Crystal & Method & Remark & Conduction-band offset (Ba0.5Sr0.5Hf0.25Ti0.75O3 minus K0.5Na0.5NbO3) [eV] \\
\hline
K0.5Na0.5NbO3/Ba0.5Sr0.5Hf0.25Ti0.75O3 on AgNbO3(001) & an ML model of a dielectric-dependent hybrid+SOC & this method failed a lab check & 0.5 \\